# Predictions of a model fitted to DFT for real and hypothetical materials

[ML-r2SCAN+rVV10] glassy 61.7GeO₂-14.3Y₂O₃-24HfO₂ (mol%) (remark: a learned potential made the glass): mean nearest-neighbour bond distance = 2.033 Å
[ML-r2SCAN+rVV10] glassy Hf₃₇Te₂₉Se₃₄ (remark: a learned potential made the glass): mean nearest-neighbour bond distance = 2.690 Å
[ML-r2SCAN+rVV10] amorphous W79Zr13Al8 oxide (remark: a learned potential made the glass): mean nearest-neighbour bond distance = 1.877 Å
[ML-r2SCAN+rVV10] glassy Si₀.₅₆Mg₀.₃₆Zr₀.₀₈O₀.₉₉₈N₀.₄₂₈ (remark: a learned potential made the glass): mean nearest-neighbour bond distance = 1.876 Å